# Predictions of a model fitted to DFT for possibly hypothetical materials (not first-principles results)

Calculations on Se3 Zn2 [P-3m1, no. 164] with ML-PBEsol yield a resistivity ρ at 300 K of 61 micro-ohm cm.
With ML-r2SCAN, we obtain for Ag2 Ba2 Ni1 Sr6 [C2/m, no. 12] a resistivity ρ at 300 K of 56 micro-ohm cm.
With ML-PBEsol with spin–orbit coupling, we obtain for C1 Zr9 [C2/m, no. 12] a resistivity ρ at 300 K of 116 micro-ohm cm.
With ML-r2SCAN, we obtain for Cu4 Ga3 Ir2 Zn3 [P3m1, no. 156] a resistivity ρ at 300 K of 15.5 micro-ohm cm.